Calculated results with some random noise added

approximate HSE06 predicts that the P_C-V_C pair in 4H-SiC has a +2/+1 thermodynamic level below the CBM of 1.63 eV.